Predictions of a model fitted to DFT for possibly hypothetical materials (not first-principles results).

Q: What does ML-r²SCAN give for BaSi in contact with 3C-SiC(001)?
A: The areal energy density of the interface is 1.67 J/m².

Task: estimate the ML-r²SCAN result for ScRe₂ in contact with CdS(0001̄).
Answer: areal energy density of the interface -0.66 J/m²

Task: estimate the ML-r²SCAN result for Ni₂P in contact with O-terminated diamond(111).
Answer: areal energy density of the interface -2.79 J/m²

Task: estimate the ML-r²SCAN result for Tb in contact with AlGaN₂(101̄0).
Answer: areal energy density of the interface -2.12 J/m²

Task: estimate the ML-r²SCAN result for TiZn₃ in contact with Si(111).
Answer: areal energy density of the interface 0.55 J/m²

Q: What does ML-r²SCAN give for TiGa₃ in contact with Ga₂AsSb(001)?
A: The areal energy density of the interface is 1.01 J/m².

Task: estimate the ML-r²SCAN result for RhGa in contact with Si(110), with Cl segregation.
Answer: areal energy density of the interface 0.23 J/m²

Task: estimate the ML-r²SCAN result for Os in contact with CdZnTe₂(001).
Answer: areal energy density of the interface 2.11 J/m²

Task: estimate the ML-r²SCAN result for MoSi₂ in contact with Ga₂AsSb(001).
Answer: areal energy density of the interface 1.86 J/m²

Task: estimate the ML-r²SCAN result for Ti₂Pd₃ in contact with Si(001), with Sb segregation.
Answer: areal energy density of the interface 0.31 J/m²

Task: estimate the ML-r²SCAN result for LaPd5 on InP(110).
Answer: areal energy density of the interface -0.42 J/m²

Task: estimate the ML-r²SCAN result for VSb₂ in contact with Ga₂AsP(110).
Answer: areal energy density of the interface 0.90 J/m²

Q: What does ML-r²SCAN give for VN in contact with ZnTe(110)?
A: The areal energy density of the interface is 0.96 J/m².

Task: estimate the ML-r²SCAN result for NbIr3 on F-terminated diamond(111).
Answer: areal energy density of the interface -2.58 J/m²

Task: estimate the ML-r²SCAN result for VPt₂ in contact with BP(001).
Answer: areal energy density of the interface 1.32 J/m²

Task: estimate the ML-r²SCAN result for ScAs in contact with ZnSe(001).
Answer: areal energy density of the interface 0.00 J/m²

Q: What does ML-r²SCAN give for NbRh3 on InP(110)?
A: The areal energy density of the interface is 0.30 J/m².

Task: estimate the ML-r²SCAN result for V₂Ga₅ in contact with AlSb(110).
Answer: areal energy density of the interface 1.13 J/m²

Task: estimate the ML-r²SCAN result for RhAs on diamond(110).
Answer: areal energy density of the interface 4.19 J/m²

Task: estimate the ML-r²SCAN result for RhGe in contact with GaSb(001).
Answer: areal energy density of the interface 0.67 J/m²

Q: What does ML-r²SCAN give for VCoSi in contact with β-Ga₂O₃(2̄01)?
A: The areal energy density of the interface is 1.00 J/m².

Task: estimate the ML-r²SCAN result for ScCo₂ in contact with InGaAs₂(001).
Answer: areal energy density of the interface 0.11 J/m²

Q: What does ML-r²SCAN give for Zr₃In in contact with AlAs(001)?
A: The areal energy density of the interface is 0.04 J/m².

Task: estimate the ML-r²SCAN result for TaSn₂ in contact with InAlAs₂(001).
Answer: areal energy density of the interface 0.82 J/m²

Task: estimate the ML-r²SCAN result for CaAl₂ in contact with Si(111).
Answer: areal energy density of the interface 0.54 J/m²

Task: estimate the ML-r²SCAN result for TiCu2Al on InAlP2(001).
Answer: areal energy density of the interface 0.58 J/m²

Task: estimate the ML-r²SCAN result for LaRh₂ in contact with InGaP₂(001).
Answer: areal energy density of the interface -0.68 J/m²

Task: estimate the ML-r²SCAN result for RhSi in contact with α-Ga₂O₃(0001).
Answer: areal energy density of the interface 0.71 J/m²

Task: estimate the ML-r²SCAN result for Pd2B on InP(110).
Answer: areal energy density of the interface 0.42 J/m²

Q: What does ML-r²SCAN give for TaV₂ in contact with ZnO(0001̄)?
A: The areal energy density of the interface is -2.09 J/m².

Task: estimate the ML-r²SCAN result for Sn in contact with 4H-SiC(0001).
Answer: areal energy density of the interface 1.61 J/m²

Task: estimate the ML-r²SCAN result for PdCoO₂ in contact with InGaAs₂(001).
Answer: areal energy density of the interface -1.67 J/m²